Crystal & Symmetry & System & Method & Remark & (0/-) thermodynamic transition level above the valence band edge [eV] \\
\hline
Ca5Ga6O14 & Cmc21, #36 & barium-for-gallium substitution (Ba_{Ga}) & ML-HSE06 & further charges may be stable & 1.41 \\
PbS & Fm-3m, #225 & phosphorus-for-sulfur substitution (P_{S}) & ML-r2SCAN+rVV10 with HSE06 band edges & further charges may be stable & 0.00 \\
InAl4Sb5 & Imm2, #44 & magnesium-for-indium substitution (Mg_{In}) & ML-r2SCAN+rVV10 with HSE06 band edges & further charges may be stable & 0.02 \\
ZnIn2S4 & I-4, #82 & sulfur on the indium site (S_{In}) & ML-HSE06 & further charges may be stable & 1.48 \\
AgCd2GaSe4 & I-42m, #121 & magnesium-for-gallium substitution (Mg_{Ga}) & ML-r2SCAN+rVV10 with HSE06 band edges & further charges may be stable & 0.08 \\
NbS3 & P-1, #2 & oxygen-for-sulfur substitution (O_{S}) & ML-HSE06 & further charges may be stable & 0.88 \\
ZnAlPTe & Pca21, #29 & tellurium on the phosphorus site (Te_{P}) & ML-r2SCAN with HSE06 band edges & further charges may be stable & 2.32 \\
CdAl2Se4 & Fd-3m, #227 & indium-for-aluminum substitution (In_{Al}) & ML-DD-RSH-CAM & further charges may be stable & 2.44 \\